# A fitted model's guesses for possibly hypothetical materials (not first-principles results)

With ML-r2SCAN meta-GGA, we obtain for La2BiGe2 (space group #127) (remark: without LO-TO splitting) a top optical phonon of 203 cm⁻¹. Calculations on a (010)-oriented Be2GeO4 surface (space group #31) with ML-r2SCAN+U yield an ionization potential of 7.9 eV. Calculations on a dilute Fe dopant in Hf (space group #191) with ML-r2SCAN meta-GGA yield a heat of solution from its element of 1.1 eV. Calculations on Rh(001) on Li2SiO3(100) (lithium metasilicate structure) with ML-r2SCAN+rVV10 with HSE06 band edges yield an electron barrier of 3.4 eV. Calculations on Hg13Sb14O42 (space group #2) with ML-HSE06 hybrid DFT yield a predicted band gap of 2.0 eV. With ML-r2SCAN meta-GGA, we obtain for amorphous Si72Al22La6 oxynitride with 23% N (remark: a learned potential made the glass) a formation energy of -2.5 eV/atom. Calculations on LiGaS2 (space group Pmn21) with ML-HSE06 hybrid DFT yield a predicted band gap of 2.7 eV. With ML-r2SCAN+rVV10, we obtain for LaAuOSe (space group #67) a predicted band gap of 1.1 eV. With ML-r2SCAN meta-GGA, we obtain for W3La/ZrO2 (remark: a learned potential made the glass; this method failed a lab check) an effective work function of 3.6 eV. Calculations on K2Rb4Zn3O6 (space group #5) with ML-HSE06 hybrid DFT yield an electronic permittivity of 3.0. With ML-r2SCAN meta-GGA, we obtain for a (310)-oriented RbSc4O5 surface (space group #87) a work function of 2.4 eV. Calculations on CaSnSb2O8 (space group #3) with ML-PBE0 yield a predicted band gap of 4.3 eV. With ML-r2SCAN+rVV10, we obtain for ZnIn2Se4 (space group #121) (remark: without LO-TO splitting) a top optical phonon of 226 cm⁻¹. Calculations on a (10-2)-oriented Mg6Al3Cd surface (space group #11) with ML-r2SCAN meta-GGA yield a work function of 3.8 eV. With ML-r2SCAN meta-GGA, we obtain for AgMg3 (space group Fm-3m) a plasma frequency of 7.8 eV. Calculations on the Ni(001)–zabuyelite-type Li2CO3(001) interface with ML-r2SCAN+rVV10 with HSE06 band edges yield an electron barrier of 3.7 eV. With ML-r2SCAN with HSE06 band edges, we obtain for a substitutional Ge impurity at the Ga site (GeGa) in Ga2Al2B2O9 (space group #55) (in the growth limit that most favours this defect) (remark: further charges may be stable) a formation energy with Fermi level in mid gap of 0.4 eV. With ML-r2SCAN meta-GGA, we obtain for Na3InAs2 (space group #72) a mean electron mass of 0.14 electron masses. Calculations on cubic NiAl(110)/SiO2(001) [P4_32_12] with ML-r2SCAN+rVV10 with HSE06 band edges (remark: this method failed a lab check) yield an electron barrier of 3.4 eV. Calculations on cubic MgAu(111) deposited on cubic ThN(111), coincidence cell 3 with ML-r2SCAN+rVV10 (remark: this method failed a lab check) yield a work of separation of 2.8 J/m². Calculations on Mn4Co5Ni (space group P4/mmm) with ML-r2SCAN meta-GGA yield a plasma frequency of 4.0 eV. Calculations on Ag3Pt/HfSiO4 with ML-r2SCAN meta-GGA (remark: a learned potential made the glass) yield a unrelaxed work of separation of 0.4 J/m². With ML-r2SCAN+rVV10, we obtain for P6/mmm YCu5(10-10) on R-3m YOF(0001) (remark: this method failed a lab check) a work of separation of 0.7 J/m². With ML-r2SCAN+rVV10 with HSE06 band edges, we obtain for β-DyH2(111)/S(10-10) [P3_121] (remark: this method failed a lab check; 4f levels left out) an electron barrier of 1.2 eV. Calculations on the CoSi2(111)/PbI2 monolayer junction with ML-r2SCAN+rVV10 with HSE06 band edges (remark: this method failed a lab check) yield an electron barrier of 0.7 eV. With ML-r2SCAN meta-GGA, we obtain for crystalline Ta3ScN4/HfO2 (remark: a learned potential made the glass; this method failed a lab check) an effective work function of 4.1 eV. With ML-r2SCAN meta-GGA, we obtain for NpMn4N2 (space group #4) a predicted band gap of 0.0 eV. With ML-HSE06 hybrid DFT, we obtain for Li3Mn2O8 (space group R3m) a predicted band gap of 0.1 eV. With ML-RPBE, we obtain for a (0001)-oriented BaB2O4 surface (space group #166) an adsorption energy of S by RPBE of 1.7 eV. With ML-r2SCAN+rVV10, we obtain for Fm-3m LiBr(100) on Pnma GdAlO3(100), fit 2 (remark: this method failed a lab check) a work of separation of 0.8 J/m². With ML-r2SCAN+U, we obtain for Zr7WMo8O32 (space group #121) a bulk modulus of 247 GPa. With ML-r2SCAN meta-GGA, we obtain for a (110)-oriented CaHf2TiN4 surface (space group #74) a work function of 1.8 eV.